| Formula | Symmetry | Case | Method | Remark | Result |
|---|---|---|---|---|---|
| ZnO | P63mc | Tm on Zn's site | ML-r²SCAN with HSE06 band edges | further charges may be stable; 4f levels left out | transition level above valence band (+1/0) 2.44 eV |
| AlGaAs2(001) contacted by α-FeSi2 | - | - | ML-r2SCAN | - | interface energy 1.87 J/m² |
| Mg2Pt5GeB2 | P4/mbm | Ge and Mg on each other's sites, charge: 0 | ML-r2SCAN | - | energy to exchange two nearby atoms 1.29 eV |
| VNi3(112) (I4/mmm)/AlF3(10-14) (R-3c) stack, lattice match 3 | - | - | ML-r²SCAN+rVV10 with HSE06 band edges | this method failed a lab check | electron barrier 3.72 eV |
| Al2GeRu4Sn | P4/mmm | - | ML-r²SCAN+rVV10 | - | bulk modulus 230 GPa |
| BN3Zn3 | P63/mmc | Na at the Zn position | ML-HSE06 | further charges may be stable | transition level above valence band (0/-1) 0.29 eV |
| InMg2Pd4Sn | R3m | - | ML-r2SCAN | - | predicted band gap 0.00 eV |
| InGaSb (In fraction 0.125)/Al0.0625Ga0.9375As0.25Sb0.75 interface, (110) orientation, at the in-plane lattice constant of In0.75Al0.25As | - | - | ML-HSE06 with spin–orbit coupling | this method failed a lab check | electron barrier from the first layer into the second -0.11 eV |
| a-ZrO2 covered by crystalline TiW | - | - | ML-r2SCAN | a learned potential made the glass; this method failed a lab check | effective work function 3.72 eV |
| Si(111) contacted by ScRe2, with Mo segregation | - | - | ML-r2SCAN | - | interface energy 0.19 J/m² |
| Cd12Mg3S16Sr(100) | I-43m | - | ML-r2SCAN | - | surface energy 0.66 J/m2 |
| CdGa4P4S | R3m | Si at the Ga position | ML-r²SCAN with HSE06 band edges | further charges may be stable | transition level above valence band (+1/0) 2.31 eV |
| Sr2OBr2 | C2 | (100) surface | ML-r2SCAN | - | surface energy 0.27 J/m2 |
| In2AsP(110) contacted by Ti3Pt5 | - | - | ML-r²SCAN with HSE06 band edges | this method failed a lab check | electron barrier -0.08 eV |
| magnesium titanate (MgTiO3) | R-3 | - | ML-r²SCAN+rVV10 | - | mean lattice thermal conductivity with one isotope of each element at 300 K by the Boltzmann equation in r2SCAN 12.8 W/(m K) |
| Cl5K2OTc | Pnma | - | ML-r²SCAN+rVV10 | - | hole mass 10.2 m_e |